Estimates, from a fitted model

# ML-estimated energy gap [electron-volts]; ML-estimated atomic volume [Å³ per atom]; ML-estimated point of fusion [K]; ML-estimated elastic modulus E [gigapascals]
Rb2PbI6 (rubidium lead iodide): 1.7, 44.5, 713, 13.4
Na0.8Tl0.2TbS2: 3.0, 23.6, 1620, 71
HBr0.2I0.8: 4.5, 27.6, 250, 9.2
Sr4MgB4H6C2O18: 6.4, 10.37, 1141, 85
Hg3Bi2(SeI4)2: 2.0, 37.0, 672, 21.6
W0.9Nb0.1S2 (tungsten niobium sulfide): 1.8, 17.87, 1617, 98
C3BiO4 [No. 13]: 2.9, 14.50, 645, 33.4
Ba2Ga0.1In1.9Se5 (barium gallium indium selenide): 2.2, 30.4, 1275, 47.2
Be0.63Zn0.37Se: 3.9, 18.92, 1682, 106
Tb2Eu3Zn3P5O11: 1.5, 15.32, 1598, 109
SbTeSe: 0.73, 29.5, 823, 35.6
Tl2In1.8Ga0.2SeS3: 2.3, 26.0, 970, 36.1
TbFeCl: 0.38, 20.9, 1379, 71
NaBi3(ClO2)2: 3.1, 18.44, 1045, 58
LiGaSiS4: 3.9, 21.0, 1157, 51
Li0.23Na0.77AsS2: 2.2, 22.6, 674, 30.1